Estimates from a network trained on simulations (not first-principles results).

[an ML model of the study of adsorption in HSE06 (starting from r²SCAN's structures)] GaIrDy (Pnma), (101) face: E_ads of CO (HSE06) = -2.2 eV
[ML-DFT-r2SCAN] BiEr3Ca2Te6S2 (C2/m): average lattice thermal conductivity κ_L at 300 K without isotope scattering (Boltzmann transport equation, r2SCAN) = 1.6 W/(m K)
[ML-DFT-r2SCAN] NaLa2RuO6 (P4/mbm): predicted band gap E_g = 1.2 eV
[ML-r²SCAN+rVV10] Ag2CrS4 (Pm), (100) surface: γ_surf = 0.3 J m-2
[an ML model of the study of adsorption in HSE06+D4 (starting from r²SCAN's structures)] V5TaSi2 (P-4m2), (112) face: ΔE_ads of Cl (HSE06-D4) = -2.9 eV
[ML-DFT-r2SCAN] LaRh5SnAs2 (P4/mmm): heat of formation = -0.7 eV per atom
[ML-DFT-r2SCAN] IrNi12Ti2Hf (P3m1), (01-11) face: γ_surf = 2.4 J m-2
[ML-DFT-r2SCAN] CrY3O6 (R-3), at 300 K: isotopically pure lattice thermal conductivity = 14 W/(m K)